Estimates for ideal, clean interfaces

Crystal  Method  Remark  Work of separation [J/m²]
Pt(100)/AlN(101̄0) interface  ML-estimated r2SCAN+rVV10  this method failed a lab check: work of separation  2.74